Surrogate-model predictions

Within ML-predicted r2SCAN+rVV10, a film of TiSi2(021) [Cmcm] on orthorhombic NiGe(101) is found to have a work of separation W_sep of 3 J/m².
Within ML-predicted r2SCAN+rVV10, a film of hexagonal Zr(10-10) on hexagonal Ta4AlC3(0001) is found to have a work of separation W_sep of 4.3 J/m².
Cmcm ZrSi2(010) on C2/m Ni3Sn4(100) was studied in ML-predicted r2SCAN+rVV10, where its work of separation W_sep equals 3.1 J/m².
a film of cubic C(110) on orthorhombic ZnAs(100) was studied in ML-predicted r2SCAN+rVV10, where its work of separation W_sep equals 2.1 J/m².
Within ML-predicted r2SCAN+rVV10, the MoSi2(101) (molybdenum disilicide type)–Ir(111) interface (remark: this method has passed no lab check, and failed one on pairs that react) is found to have a work of separation W_sep of 4.5 J/m².
Pm-3m TiTc(110) on Pbcn FeAl3Si2(110) was studied in ML-predicted r2SCAN+rVV10, where its work of separation W_sep equals 4 J/m².
Within ML-predicted r2SCAN+rVV10, a film of trigonal Co2AlSi2(11-20) on cubic PtSn2(110) is found to have a work of separation W_sep of 2.2 J/m².
Within ML-predicted r2SCAN+rVV10, the Ti-terminated PbTiO3(100) (tetragonal perovskite type)–TiN(001) interface (remark: this method failed a lab check: a work of adhesion's change between two substrates) is found to have a work of separation W_sep of 1.8 J/m².
a film of cubic HfRu(100) on orthorhombic BaBr2(101) was studied in ML-predicted r2SCAN+rVV10 (remark: this method failed a lab check: work of separation), where its work of separation W_sep equals 0.9 J/m².
Within ML-predicted r2SCAN+rVV10, a film of tetragonal PdHg(111) on Mn5Si3-type Y5Si3(10-10) is found to have a work of separation W_sep of 3.3 J/m².
Fm-3m Cu(110) on Pm-3m TbHg(100) was studied in ML-predicted r2SCAN+rVV10, where its work of separation W_sep equals 3.1 J/m².
Within ML-predicted r2SCAN+rVV10, a film of B2 YbIn(110) on NaCl-type NaI(110) (remark: this method failed a lab check: work of separation) is found to have a work of separation W_sep of 0.6 J/m².
a film of tetragonal SnO2(110) on trirutile MgSb2O6(001) was studied in ML-predicted r2SCAN+rVV10, where its work of separation W_sep equals 1.7 J/m².
a film of hexagonal NiSb(10-11) on H-phase Ti2AlN(0001) was studied in ML-predicted r2SCAN+rVV10, where its work of separation W_sep equals 3.8 J/m².
Pm-3m VRh3(110) on R-3 La4Ti3O12(10-14) was studied in ML-predicted r2SCAN+rVV10 (remark: this method failed a lab check: work of separation), where its work of separation W_sep equals 1.8 J/m².
a film of FeB-type ZrGe(001) on hexagonal CdS(10-10) was studied in ML-predicted r2SCAN+rVV10 (remark: this method failed a lab check: work of separation), where its work of separation W_sep equals 1.1 J/m².
Within ML-predicted r2SCAN+rVV10, a film of CrB-type NiB(010) on orthorhombic Sr3P4(100) (remark: this method failed a lab check: work of separation) is found to have a work of separation W_sep of 1.8 J/m².
I-42m V3S(101) on Pnnm Pd2B(010) was studied in ML-predicted r2SCAN+rVV10, where its work of separation W_sep equals 3.1 J/m².
Within ML-predicted r2SCAN+rVV10, a film of hexagonal close-packed Lu(10-11) on cubic Yb(111) is found to have a work of separation W_sep of 2 J/m².
a film of TiSi2(010) [Fddd] on tetragonal LiOH(001) was studied in ML-predicted r2SCAN+rVV10 (remark: this method failed a lab check: work of separation), where its work of separation W_sep equals 0.3 J/m².
a film of cubic HfRu(111) on cubic SiGe(110) was studied in ML-predicted r2SCAN+rVV10 (remark: this method failed a lab check: work of separation), where its work of separation W_sep equals 3.8 J/m².
Within ML-predicted r2SCAN+rVV10, a film of tetragonal FePd(001) on hexagonal Mo2GaC(10-10) is found to have a work of separation W_sep of 3.9 J/m².
Within ML-predicted r2SCAN+rVV10, a film of cubic CoSi2(110) on orthorhombic Pd2B(101) is found to have a work of separation W_sep of 3.3 J/m².
the Sb2O3(100) (valentinite type)–V(110) interface was studied in ML-predicted r2SCAN+rVV10 (remark: this method failed a lab check: a work of adhesion's change between two substrates), where its work of separation W_sep equals 1.1 J/m².
Within ML-predicted r2SCAN+rVV10, a film of cubic TiN(100) on cubic HfC(100) is found to have a work of separation W_sep of 1.4 J/m².
Within ML-predicted r2SCAN+rVV10, a film of hexagonal MoP(10-11) on cubic HfC(100) is found to have a work of separation W_sep of 2.6 J/m².
Within ML-predicted r2SCAN+rVV10, Pm-3m KMgF3(110) on Fm-3m Rb2PtCl6(110) is found to have a work of separation W_sep of 0.4 J/m².
a film of cubic BaNbO3(110) on cubic LaMg(100) was studied in ML-predicted r2SCAN+rVV10, where its work of separation W_sep equals 1.7 J/m².
Within ML-predicted r2SCAN+rVV10, P6/mmm ZrB2(0001) on P-3m1 Pr2O2S(0001) (remark: this method failed a lab check: work of separation) is found to have a work of separation W_sep of 1.9 J/m².
the Al-terminated V2AlC(0001) (211 MAX type)–K(110) interface was studied in ML-predicted r2SCAN+rVV10 (remark: this method has passed no lab check, and failed one on pairs that react), where its work of separation W_sep equals 0.8 J/m².
a film of rhombohedral MoB2(10-11) on hexagonal Ru(0001) was studied in ML-predicted r2SCAN+rVV10, where its work of separation W_sep equals 5.1 J/m².
Within ML-predicted r2SCAN+rVV10, a film of α-Ti3AlC2(0001) on cubic PtSn2(111) is found to have a work of separation W_sep of 2.8 J/m².